Machine-learning estimates, not calculations

| Formula | Space group | Case | Theory | Remark | Result |
|---|---|---|---|---|---|
| SiC | P63mc | +1 state of As in interstitial configuration, 4H | ML-r2SCAN | - | activation energy for migration 1.98 eV |
| diamond cubic Si | Fd-3m | nearest-neighbor pair of an extra, interstitial copper atom and a chromium interstitial | ML-HSE06 | - | complex binding energy, Cr_i(+1) + Cu_i(0) → Cr_i–Cu_i(+1) 0.58 eV |
| cubic BN | - | 1NN complex of the F_i defect with substitutional K on the B site | ML-HSE06 | - | equilibrium binding energy at the valence band's top 1.78 eV |
| β-Ga2O3 | - | nearest-neighbour pair of the La-on-Ga substitution and a single Ga interstitial | ML-predicted HSE06 | shallow levels aren't counted | thermodynamic charge transition level (+3/+1) from the valence band 3.62 eV |
| zinc-blende ZnTe | - | Pt atom at an interstitial site in the +1 charge state | ML-estimated HSE06 | - | activation energy for migration 0.47 eV |
| 2H-WS2 | - | In on W's site next to Ta on W's site | surrogate HSE06 | - | binding energy (positive if they attract) (In_W(-1) + Ta_W(-1) + h⁺ → In_W–Ta_W(-1)) -0.2 eV |
| monoclinic HfO2 | - | interstitial F atom and La substituting for Hf side by side | estimated HSE06 | - | binding energy (positive if they attract) (La_Hf(-1) + F_i(-1) → La_Hf–F_i(-2)) 0.43 eV |
| 2H-WSe2 | P63/mmc | extra Cl atom between lattice sites and the Mg-on-W substitution on neighbouring sites | ML-predicted HSE06 | - | energy released by the reaction Mg_W(-2) + Cl_i(0) → Mg_W–Cl_i(-2) 1.61 eV |
| CuAu-I ordered InGaAs2 | - | Hf at a Ga site next to the As vacancy, an ordered alloy | estimated HSE06 | - | reaction energy gain for Hf_Ga(+1) + v_As(+1) + e⁻ → Hf_Ga–v_As(+1) 0.08 eV |
| diamond | - | Pd_C-Cr_i complex | surrogate HSE06 | shallow levels aren't counted | ε(+1/0) measured down from the conduction band edge 3.41 eV |
| α-quartz SiO2 | - | magnesium in place of one silicon atom next to a beryllium atom at an interstitial site | estimated HSE06 | shallow levels aren't counted | -1/-2 level relative to the VBM 6.65 eV |
| litharge-type SnO | - | one Mg atom in place of a host Sn atom adjacent to Y occupying one Sn site | ML-predicted HSE06 | shallow levels aren't counted | transition level above valence band (+1/-1) 0.22 eV |
| α-Al2O3 | - | Si on Al's site next to interstitial Na | ML-HSE06 | - | neutral-state association energy 2.95 eV |
| TiC | Fm-3m | vacancy-mediated Bi diffusion, rock-salt, on C's site, paired with a vacancy of C | ML-r2SCAN | - | migration enthalpy 4.99 eV |
| periclase (MgO) | - | As_O-V_Mg complex | ML-estimated HSE06 | - | binding energy of the +5 complex 6.08 eV |
| diamond-cubic Ge | Fd-3m | B on Ge's site next to interstitial F | estimated HSE06 | - | pair binding energy for a Fermi level at the valence band's top 0.72 eV |
| beta-Si3N4 | P63/m | C at a Si site paired with S at a N site | ML-predicted HSE06 | - | binding energy (positive if they attract) (C_Si(-2) + S_N(+1) → C_Si–S_N(-1)) 3.85 eV |
| ZB GaAs | - | complex of a B atom occupying a Ga site and S substituting for As | surrogate HSE06 | - | binding energy with the Fermi level at the conduction band's bottom -0.27 eV |
| rutile SnO2 | - | As substituting for Sn next to Fe at a Sn site | estimated HSE06 | shallow levels aren't counted | transition level below conduction band (+1/-1) 0.02 eV |
| zinc-blende GaP | F-43m | B substituting for Ga next to Se in place of one P atom | ML-predicted HSE06 | - | binding energy for E_F pinned at mid-gap -0.02 eV |
| wurtzite ZnO | - | complex of a Ta atom occupying a Zn site and a Zn interstitial | ML-predicted HSE06 | - | pair binding energy at total charge +5 -2.31 eV |
| rutile TiO2 | - | Nb_Ti-Ta_Ti pair | estimated HSE06 | - | fixed-charge binding energy (q = +1) 0 eV |
| alpha-BeO | - | Hf on Be's site next to interstitial H | surrogate HSE06 | - | charge-conserving binding energy for Hf_Be(0) + H_i(-1) → Hf_Be–H_i(-1) 1.38 eV |
| alpha-GaN | - | nearest-neighbour pair of one Mn atom in an interstitial position and an interstitial Li atom | ML-estimated HSE06 | shallow levels aren't counted | ε(+3/+2) referenced to the valence band edge 1.08 eV |
| bixbyite Y2O3 | - | empty Y lattice site and one C atom in an interstitial position on neighbouring sites | ML-estimated HSE06 | - | complex binding energy with E_F at the conduction band's bottom -1.99 eV |
| SiGe, ordered as zinc blende (the real alloy is random) | - | substitutional B on the Ge sublattice next to a P_Ge substitution | ML-HSE06 | - | binding energy evaluated at the conduction band's bottom 0.2 eV |
| In2O3 | Ia-3 | Mn_In–V_In complex with charge +1, bixbyite | estimated HSE06 | - | diffusion barrier 2.9 eV |
| cubic Sc2O3 | Ia-3 | C atom occupying an O site beside an Al atom occupying a Sc site | ML-HSE06 | - | binding energy (positive if they attract) (Al_Sc(0) + C_O(-1) → Al_Sc–C_O(-1)) 0.59 eV |
| AlN | P63mc | migration of interstitial silicon, wurtzite, charge +2 | estimated r2SCAN | - | activation energy for migration 1.37 eV |
| BAs | F-43m | Zr on B moving with a neighbouring V_B in charge state +1, zinc-blende | surrogate HSE06 | - | migration barrier 4.03 eV |
| cubic CeO2 | - | nearest-neighbour pair of one Na atom in an interstitial position and the Fe-on-Ce substitution | ML-HSE06 | - | binding energy (positive if they attract) (Fe_Ce(0) + Na_i(+1) → Fe_Ce–Na_i(+1)) 0.51 eV |
| zircon-type HfSiO4 | - | Re atom occupying a Hf site next to a missing Hf atom | ML-estimated HSE06 | shallow levels aren't counted | transition level above valence band (+3/+1) 0.6 eV |